Estimated by a model fitted to DFT

1. CoSi2 (Fm-3m), vacancy-mediated Mn_Si (V_Si partner), fluorite-type: ML-estimated r2SCAN migration barrier 2.01 eV
2. rock-salt TaC, Ga_C-V_C pair: estimated r2SCAN migration barrier 4.26 eV
3. GaSb (F-43m), Ta migration by the interstitial mechanism, zinc-blende, charge +2: ML-estimated r2SCAN rate-limiting migration barrier 1.57 eV
4. WS2 (P63/mmc), interstitially diffusing Ga [+1], bulk 2H: estimated r2SCAN migration enthalpy 1.34 eV
5. AlAs (F-43m), interstitially diffusing Ga in the +3 charge state, zinc-blende: ML-estimated r2SCAN diffusion barrier 1.16 eV
6. TiO2 (I41/amd), Ni atom at an interstitial site in charge state +1, anatase: ML-predicted HSE06 migration enthalpy 0.59 eV
7. BN (P63/mmc), Cr_i [0], hexagonal: ML-r2SCAN hopping barrier for long-range diffusion 0.34 eV
8. Ge (Fd-3m), Cr migration by the interstitial mechanism, diamond-cubic, charge 0: ML-predicted r2SCAN migration barrier 0.57 eV
9. ZrN, Zn_Zr–V_Zr complex, rock-salt: ML-r2SCAN diffusion barrier 3.45 eV
10. Al2O3 (R-3c), Sc migration by the interstitial mechanism, corundum, charge +3: surrogate HSE06 energy barrier for diffusion (excluding formation) 3.59 eV
11. Au (Fm-3m), He migration by the interstitial mechanism, fcc: ML-r2SCAN migration enthalpy 0.13 eV
12. WSe2 (P63/mmc), interstitial Si diffusion, bulk 2H, charge +2: estimated HSE06 rate-limiting migration barrier 1.26 eV